Approximate values from a learned model for known or invented materials (not calculations).

Q: What does ML-r2SCAN give for amorphous phosphorus-tellurium-sulfur (25 at.% P, 60 at.% Te and 15 at.% S) (remark: a learned potential made the glass)?
A: The zero-frequency dielectric constant is 26.4.